{"formula": "Mn3Co6CuNi2", "sg": "R3m", "xc": "ML-r2SCAN", "predicted energy band gap [eV]": 0.00}
{"formula": "CeCoHfPt8V2", "sg": "P-43m", "xc": "ML-r2SCAN", "predicted energy band gap [eV]": 0.00}